Estimated by a model fitted to DFT

{"compound": "NbRu(111)/fcc Co(111) junction", "method": "ML-estimated r2SCAN+rVV10", "separation work [J m-2]": 4.36}
{"compound": "P4/mmm CuAu(101) on Fm-3m Th(111)", "method": "ML-estimated r2SCAN+rVV10", "separation work [J m-2]": 3.02}
{"compound": "W2C(010)/rhombohedral InSe(0001) junction", "method": "ML-estimated r2SCAN+rVV10", "remark": "this method failed a lab check: work of separation", "separation work [J m-2]": 1.52}
{"compound": "MnIr(110)/NaCl(110) junction", "method": "ML-estimated r2SCAN+rVV10", "remark": "this method failed a lab check: work of separation", "separation work [J m-2]": 0.74}
{"compound": "TaAs(101)/Co2Al9(001) junction", "method": "ML-estimated r2SCAN+rVV10", "separation work [J m-2]": 3.11}
{"compound": "KrF2(101)/ThSe2(100) junction", "method": "ML-estimated r2SCAN+rVV10", "separation work [J m-2]": 2.17}
{"compound": "hexagonal La(0001)/BiOCl(001) junction", "method": "ML-estimated r2SCAN+rVV10", "remark": "this method failed a lab check: work of separation", "separation work [J m-2]": 0.88}
{"compound": "NdZn(110)/MgCN2(11-20) junction", "method": "ML-estimated r2SCAN+rVV10", "remark": "this method failed a lab check: work of separation", "separation work [J m-2]": 1.11}
{"compound": "CoSi2(111)/IrGe4(10-11) junction", "method": "ML-estimated r2SCAN+rVV10", "separation work [J m-2]": 2.24}
{"compound": "Pt3Ge(101)/Ni3S2(01-12) junction", "method": "ML-estimated r2SCAN+rVV10", "separation work [J m-2]": 2.82}
{"compound": "V3Sn(110)/Os(0001) junction", "method": "ML-estimated r2SCAN+rVV10", "separation work [J m-2]": 5.91}
{"compound": "CaWO4(112)/CaF2(111) junction", "method": "ML-estimated r2SCAN+rVV10", "separation work [J m-2]": 0.93}